ML estimates for possibly hypothetical materials (not first-principles results).

## Mg4MnS5 [I-4m2], S self-interstitial, at the chemical potential limit most favorable to the defect
ML-r2SCAN with HSE06 band edges results
remark: further charges may be stable
formation energy (E_F = E_g/2): 1.54 eV

## GdZr4In13Se24S5 [P3], Gd self-interstitial, at the chemical potential limit most favorable to the defect
ML-r2SCAN with HSE06 band edges results
remark: further charges may be stable
formation energy (E_F = E_g/2): 0.19 eV

## Mg2SiO4 [Imma], substitutional F on the O site, at the chemical potential limit most favorable to the defect
ML-r2SCAN with HSE06 band edges results
remark: further charges may be stable
formation energy (E_F = E_g/2): 0.86 eV

## Ca3SiO5 [P4/nmm], substitutional N on the O site, at the chemical potential limit most favorable to the defect
ML-r2SCAN with HSE06 band edges results
remark: further charges may be stable
formation energy (E_F = E_g/2): 0.95 eV

## ordered BaGeAs0.5P1.5 [C2], Ba self-interstitial, at the chemical potential limit most favorable to the defect
ML-r2SCAN+rVV10 with HSE06 band edges results
remark: further charges may be stable
formation energy (E_F = E_g/2): 3.77 eV

## FrLa2Bi2O4F7 [P32], missing La atom, at the chemical potential limit most favorable to the defect
ML-r2SCAN with HSE06 band edges results
remark: further charges may be stable
formation energy (E_F = E_g/2): 2.87 eV

## ZnAs2O4 [P42/mbc], O self-interstitial
an ML model of the study of a defect (r2SCAN, against HSE06's band edges) results
remark: further charges may be stable
defect formation energy E_f (E_F at midgap, most favorable chemical potentials): 1.81 eV

## Li2AcPuF8 [I-4], S on F's site, in the growth that favours it most
ML-r2SCAN with HSE06 band edges results
remark: further charges may be stable
formation energy (E_F = E_g/2): 2.26 eV

## Mn2(TeO3)3 [P-1], O vacancy, in the growth that favours it most
ML-r2SCAN with HSE06 band edges results
remark: further charges may be stable
formation energy (E_F = E_g/2): 1.42 eV

## Sc4C3 [I-43d], Mg on Sc's site, in the growth that favours it most
ML-r2SCAN with HSE06 band edges results
remark: further charges may be stable
formation energy (E_F = E_g/2): 0.54 eV

## BaGeSi3O9 [P-6c2], Si-on-Ge antisite, at the chemical potential limit most favorable to the defect
ML-r2SCAN with HSE06 band edges results
remark: further charges may be stable
formation energy (E_F = E_g/2): 0.12 eV

## BiIn2GaS6 [P21/m], substitutional Pb on the Bi site, at the chemical potential limit most favorable to the defect
ML-r2SCAN+rVV10 with HSE06 band edges results
remark: further charges may be stable
formation energy (E_F = E_g/2): 0.22 eV

## SmBi2O4I [P4/mmm], missing Bi atom, at the chemical potential limit most favorable to the defect
ML-r2SCAN with HSE06 band edges results
remark: further charges may be stable
formation energy (E_F = E_g/2): 3.20 eV

## Ag3TaSe3S [R3m], missing Ag atom, at the chemical potential limit most favorable to the defect
ML-r2SCAN+rVV10 with HSE06 band edges results
remark: further charges may be stable
formation energy (E_F = E_g/2): 0.07 eV

## HoCuTeS [P3m1], S on Ho's site, in the growth that favours it most
ML-r2SCAN+rVV10 with HSE06 band edges results
remark: further charges may be stable
formation energy (E_F = E_g/2): 2.44 eV

## Cu2CdGeTe2Se2 [C2], substitutional Sb on the Ge site, at the chemical potential limit most favorable to the defect
ML-r2SCAN with HSE06 band edges results
remark: further charges may be stable
formation energy (E_F = E_g/2): 1.00 eV